Surrogate-model predictions

formula; space group; case; theory; remark; result
4H-SiC; P63mc; N_i interstitial beside gold at a silicon site; ML-predicted HSE06; -; pair binding energy at total charge 0 1.92 eV
monoclinic HfO2; P21/c; Mo on Hf's site next to a vacancy of O; ML-estimated HSE06; -; energy lowering upon pairing, Mo_Hf(+1) + v_O(+2) → Mo_Hf–v_O(+3) -0.26 eV
silicon; -; Si-site Ag with an adjacent Si vacancy carrying total charge +1; ML-estimated r2SCAN; -; diffusion barrier 1.31 eV
α-quartz SiO2; -; complex of F at an interstitial site and a single Si interstitial at nearest-neighbour separation; ML-predicted HSE06; shallow levels aren't counted; CBM-referenced depth of ε(-1/-2) 0.24 eV